Estimated by a model fitted to DFT

According to surrogate r2SCAN+rVV10, SrHg(110) on InSb(110) (remark: this method failed a lab check: work of separation) has a W_sep of 1.1 J m⁻².
At the surrogate r2SCAN+rVV10 level, Fm-3m Ir(110) on I41/amd Sn(100) shows a W_sep of 3.7 J m⁻².
At the surrogate r2SCAN+rVV10 level, Yb(111) on Ag3PS4(010) (remark: this method failed a lab check: work of separation) shows a W_sep of 2.2 J m⁻².
At the surrogate r2SCAN+rVV10 level, rhombohedral MoS2(0001) on BiNbO4(010) shows a W_sep of 0.3 J m⁻².
According to surrogate r2SCAN+rVV10, Nb2B3(010) on TaNi2(110) has a W_sep of 4.4 J m⁻².
At the surrogate r2SCAN+rVV10 level, R-3m Ca2PI(10-14) on Pnma ThS2(100) shows a W_sep of 0.5 J m⁻².
According to surrogate r2SCAN+rVV10, AuSn(10-10) on GaAs(100) (remark: this method failed a lab check: work of separation) has a W_sep of 1.3 J m⁻².
At the surrogate r2SCAN+rVV10 level, CaAl4O7(100) on GdAlO3(110) shows a W_sep of 2.6 J m⁻².
At the surrogate r2SCAN+rVV10 level, MgAu(100) on TiSi(110) shows a W_sep of 2.2 J m⁻².
According to surrogate r2SCAN+rVV10, NbFeSb(110) on rhombohedral MoS2(0001) has a W_sep of 0.8 J m⁻².
At the surrogate r2SCAN+rVV10 level, Ru(10-10) on ZnSnAs2(110) (remark: this method failed a lab check: work of separation) shows a W_sep of 2.8 J m⁻².
At the surrogate r2SCAN+rVV10 level, Al(001) on Sn-ended CaSnO3(010) (orthorhombic perovskite structure) (remark: this method failed a lab check: a work of adhesion's change between two substrates) shows a W_sep of 2.5 J m⁻².